Machine-learning estimates, not calculations

The Si_Ga-W_Ga pair in β-Ga2O3 was studied in estimated HSE06, where its pair binding energy at total charge +3 equals -0.6 eV.
Within ML-predicted HSE06, Li substituting for Zr adjacent to the W_Hf substitutional defect in HfZrO4 in Pc (an ordered alloy) is found to have a binding energy of the neutral pair of 4.68 eV.
The Sn_Ga substitutional defect adjacent to As at a site normally held by Ga in zinc-blende GaAs in F-43m was studied in ML-HSE06, where its binding energy (positive if they attract) (between neutral defects) equals 0.11 eV.
Within estimated HSE06, a nearest-neighbor pair of Re on the Ga site and Be substituting for Ga in wurtzite GaN is found to have a binding energy (positive if they attract) (Be_Ga(-1) + Re_Ga(+1) → Be_Ga–Re_Ga(0)) of 0.62 eV.
The V_Zn defect paired with substitutional K on the Zn site at nearest-neighbour distance in wurtzite ZnO in P63mc was studied in ML-estimated HSE06, where its energy gain upon K_Zn(-1) + v_Zn(0) → K_Zn–v_Zn(-1) equals 1.32 eV.
Sn on Si's site next to Sr on Si's site in α-quartz SiO2 was studied in estimated HSE06, where its binding energy at E_F = the valence band's top equals 0.53 eV.
An extra F atom between lattice sites immediately neighbouring an interstitial Cu atom in diamond was studied in ML-estimated HSE06, where its binding energy at E_F = the conduction band's bottom equals -0.09 eV.
Within ML-predicted HSE06, Ga on Ti's site next to Ta on Ti's site in tetragonal SrTiO3 is found to have a charge-conserving binding energy for Ga_Ti(-1) + Ta_Ti(+1) → Ga_Ti–Ta_Ti(0) of -0.03 eV.